Output of a DFT surrogate for possibly hypothetical materials (not calculations)

Calculations on BaLaAgSe<sub>3</sub> (Cmcm, #63) with ML-r2SCAN+rVV10 yield a CBM effective mass of 0.76 m_0.
Calculations on Nb<sub>2</sub>Ir (I4/mcm, #140) with ML-r²SCAN (remark: without LO-TO splitting) yield a highest-frequency Γ mode without LO–TO splitting of 255 cm-1.
With an ML model of a learned potential, we obtain for Al<sub>11</sub>Sc<sub>26</sub>Se<sub>35</sub>Si<sub>4</sub>Te<sub>24</sub> glass a ρ<sub>mass</sub> of 4.22 g/cm3.
Calculations on the Si<sub>6</sub>InAs (001) surface (P-42m, #111) with ML-r²SCAN yield a work function φ of 4.36 eV.
With ML-r2SCAN+rVV10, we obtain for Si<sub>0.94</sub>Pb<sub>0.06</sub>O<sub>1.94</sub> glass (remark: a learned potential made the glass) a ΔE<sub>f</sub> of -2.92 eV per atom.
With ML-r2SCAN+rVV10, we obtain for Ge<sub>0.67</sub>Ga<sub>0.26</sub>Sn<sub>0.07</sub>O<sub>1.87</sub> glass (remark: a learned potential made the glass) a mass density ρ<sub>m</sub> of 4.28 g/cm3.
Calculations on the In<sub>x</sub>Al<sub>1−x</sub>P (x = 0.875)/In<sub>0.1875</sub>Al<sub>0.8125</sub>As<sub>0.6875</sub>Sb<sub>0.3125</sub> heterojunction, pseudomorphic on InP(001) with ML-HSE06 + spin-orbit coupling (remark: this method failed a lab check) yield a VBO (first layer relative to the second layer) of -0.45 eV.
Calculations on single-layer MoS<sub>2</sub> in contact with VN (100) with ML-r2SCAN+rVV10 yield an unrelaxed W<sub>sep</sub> of 0.68 J/m^2.
With ML-r2SCAN+rVV10, we obtain for C<sub>8</sub>H<sub>6</sub>Cu<sub>2</sub>I<sub>2</sub>N<sub>2</sub> (P2<sub>1</sub>/c, #14) a CBM effective mass of 5.2 m_0.
Calculations on a W<sub>3</sub>Ir gate on a-HfO<sub>2</sub>, with 7 interfacial O atoms per nm² with ML-r²SCAN (remark: a learned potential made the glass) yield a rigid work of separation of 2.62 J/m^2.
With ML-HSE06 + spin-orbit coupling, we obtain for Cd0.3125Mg0.6875S/Si0.78125Ge0.21875 on Si0.75Ge0.25(001) (remark: this method failed a lab check) a CBO (second layer relative to the first layer) of -0.18 eV.
Calculations on GdRh<sub>2</sub>Si<sub>2</sub> (I4/mmm, #139) with ML-r²SCAN yield a ΔE<sub>f</sub> of -1.15 eV per atom.
Calculations on Hf<sub>3</sub>V<sub>4</sub>O<sub>16</sub> (P-1, #2) (evaluated at temperature T = 300 K) with ML-r2SCAN+U yield a k<sub>L</sub> (no isotope scattering) of 2.03 W/m·K.
With ML-r²SCAN, we obtain for Si<sub>0.54</sub>Mg<sub>0.46</sub>O<sub>1.54</sub> glass (remark: a learned potential made the glass) a formation energy E<sub>f</sub> of -2.92 eV per atom.
Calculations on Ti3Nb6V3Mo3Os (P-43m) with ML-r²SCAN yield an elastic shear modulus of 48.2 GPa.
Calculations on the (130) surface of Ti2TaH (Cmcm) with ML-r²SCAN yield a work function φ of 4.08 eV.